These calculated values have been blurred a little, so none is exact

| crystal | case | theory | remark | result |
|---|---|---|---|---|
| monoclinic HfO2 | complex of S at a site normally held by O and the Ca_Hf substitutional defect at nearest-neighbour separation | approximate HSE06 | - | transition level for +2/0 relative to the VBM 1.46 eV |
| α-Al2O3 | vacancy on the aluminum site | approximate HSE06 | v_Al can rearrange into a lower defect | E(-1/-2) − E_VBM 1.09 eV |
| w-AlN | single N interstitial immediately neighbouring the Y_Al substitutional defect | approximate HSE06 | - | 0/-1 level relative to the VBM 2.42 eV |
| diamond cubic Si | Ge on Si's site next to In on Si's site | approximate HSE06 | Ge_Si–In_Si(+1) may not be converged; Ge_Si–In_Si(0) may not be converged; at or just beyond a band edge in HSE06 | +1/0 level relative to the VBM -0.1 eV |
| monoclinic ZrO2 | complex of substitutional lanthanum on the zirconium sublattice and nitrogen on the oxygen site | approximate HSE06 | - | 0/-2 ionization level above the VBM 2.41 eV |
| beta-Ga2O3 | Ca on Ga's site next to Li on Ga's site | approximate HSE06 | - | -1/-2 level, VBM-referenced 2.07 eV |
| hafnon, HfSiO4 | substitutional nitrogen on the oxygen sublattice next to a vacancy on the oxygen site | approximate HSE06 | - | -1/-3 level relative to the VBM 7.3 eV |